Formula	Symmetry	Functional	Minimum Drude plasma frequency over polarization directions [eV]
Cu7Au5	#12	ML-r²SCAN	7.2